Surrogate-model predictions

- alpha-SnO (P4/nmm), carbon dopant on a tin site adjacent to a rhenium dopant on a tin site: ML-DFT-HSE06 pair binding energy (C_{Sn}^{0} + Re_{Sn}^{+2} → (C_{Sn}-Re_{Sn})^{+2}, > 0 is attractive) 0.52 eV
- alpha-quartz GeO2 (P3121), (Ca_{Ge}–Sb_{Ge}) defect complex: estimated DFT-HSE06 pair binding energy (Ca_{Ge}^{-1} + Sb_{Ge}^{+1} → (Ca_{Ge}-Sb_{Ge})^{0}, > 0 is attractive) 1.11 eV
- polar orthorhombic HfO2 (Pca21), (Lu_{Hf}–Ta_{Hf}) defect complex: estimated DFT-HSE06 (remark: shallow levels aren't counted) E(−4/−3) - E_VBM 5.43 eV
- α-quartz SiO2 (P3221), Na on Si's site next to interstitial F: ML-DFT-HSE06 pair binding energy (Na_{Si}^{+1} + F_{i}^{+1} → (Na_{Si}-F_{i})^{+2}, > 0 is attractive) 1.81 eV
- LaAlO3 (R-3c), interstitial chromium (Cr_{i}) diffusion, rhombohedral, doubly positive: estimated DFT-r2SCAN migration barrier 1.71 eV
- zinc-blende GaAs (F-43m), Lu on Ga's site next to interstitial Li: estimated DFT-HSE06 pair binding energy (Lu_{Ga}^{0} + Li_{i}^{+1} → (Lu_{Ga}-Li_{i})^{+1}, > 0 is attractive) 0.09 eV
- MgO (Fm-3m), B on Mg's site next to interstitial C: estimated DFT-HSE06 (remark: shallow levels aren't counted) E(0/+1) - E_VBM 4.21 eV
- C (Fd-3m), interstitial C next to interstitial O: estimated DFT-HSE06 (remark: shallow levels aren't counted) E(0/+1) - E_VBM 1.23 eV
- ordered Hf0.5Zr0.5O2 (Pc), (Sc_{Zr}–Cu_{i}) defect complex, alloy with ordered site occupancy: surrogate DFT-HSE06 (remark: shallow levels aren't counted) E(+1/+2) - E_VBM 0.74 eV
- WS2 (P63/mmc), Si migration by the interstitial mechanism, bulk 2H, charge -2: surrogate DFT-r2SCAN migration barrier 1.16 eV
- theta-Al2O3 (C2/m), S on O's site next to Y on Al's site: ML-estimated DFT-HSE06 pair binding energy (S_{O}^{+2} + Y_{Al}^{+1} → (S_{O}-Y_{Al})^{+3}, > 0 is attractive) 0.87 eV
- monoclinic Ga2O3, (Ba_{Ga}–Nb_{Ga}) defect complex: surrogate DFT-HSE06 pair binding energy (Fermi level in the middle of the gap, > 0 is attractive) 1.06 eV
- rutile TiO2 (P42/mnm), Be on Ti's site next to I on O's site: ML-DFT-HSE06 pair binding energy (neutral defects, > 0 is attractive) 4.09 eV
- rutile SnO2 (P42/mnm), (Si_{O}–Si_{Sn}) defect complex: ML-estimated DFT-HSE06 pair binding energy (Si_{O}^{0} + Si_{Sn}^{0} → (Si_{O}-Si_{Sn})^{0}, > 0 is attractive) 1.44 eV
- diamond-cubic Ge (Fd-3m), Zn on Ge's site next to interstitial Ni: ML-predicted DFT-HSE06 pair binding energy (neutral defects, > 0 is attractive) 0.74 eV
- Si3N4 (P63/m), interstitial palladium (Pd_{i}) diffusion, β-phase, singly positive: estimated DFT-r2SCAN migration barrier 0.29 eV